formula & space group & method & result \\
\hline
Ba2ZnGa4Al3 & P-4m2 & ML-DFT-r2SCAN & imaginary part of the interband dielectric function at 1.5 eV 19.7 \\
GdCuSi & Immm & ML-DFT-r2SCAN & R(550 nm) 44.1 % \\
FeMn3Al4 & P4/mmm & ML-DFT-r2SCAN & C13 85 GPa \\
Ba4Sb2O (001)/GaSe (0001) [P6_3/mmc] interface & - & ML-r2SCAN+rVV10 & interface dipole potential -0.38 eV \\